Surrogate-model predictions

Sc2O3, interstitial As atoms carrying total charge +1, bixbyite | estimated r2SCAN | migration enthalpy 1.28 eV
Ge, interstitial Y atom, q = +3, diamond-cubic | estimated r2SCAN | migration barrier 1.33 eV